Estimates, from a fitted model

Table. ML-estimated point of fusion [kelvins].
BaO6TeW: 1326
Cl6GdRb3: 1025
Cs3I6Pr: 950
Cr1.8Pt2.2: 1908
Ba3Sn0.5Bi2.5Se8: 1262
BrCl5: 189
B6V5: 2948
AlLa3S6: 1774
Ga2Ni: 1051
I3N: 306
LuSN2: 1391
Br3Rh: 730
CdEuO6PdSi: 1549
Mn2N: 1545
NbYb2: 1212
As4Se10: 512